Surrogate-model predictions for real and hypothetical materials (not simulated directly):

Calculations on the (10-12) face of Zn3BN3 [P6_3/mmc] with ML-r2SCAN yield a surface energy σ of 1.12 J/m^2.
With ML-r2SCAN, we obtain for the (30-32) face of LaY2Zr3Ga12 [P6/mmm] a surface energy σ of 1.26 J/m^2.
With ML-r2SCAN+rVV10, we obtain for the (102) surface of ScNi2Zn [Pmmn] a surface energy σ of 1.94 J/m^2.
Calculations on the (0 0 1) face of LiBa24Fe6I29 [C2/m] with ML-r2SCAN yield a surface energy σ of 0.15 J/m^2.
With ML-r2SCAN+rVV10, we obtain for the (0 1 0) face of ordered Ag2Te0.5Se2.5 [Pm] a surface energy σ of 0.40 J/m^2.
Calculations on the (1 0 0) face of SrCa2Mg5Zn12Cu [C2/m] with ML-r2SCAN yield a surface energy σ of 0.91 J/m^2.
Calculations on the (001) surface of NdYGaAlO6 [P-1] with ML-r2SCAN yield a surface energy σ of 1.57 J/m^2.
Calculations on the (10-12) face of ThAuGe [P-6m2] with ML-r2SCAN yield a surface energy σ of 1.22 J/m^2.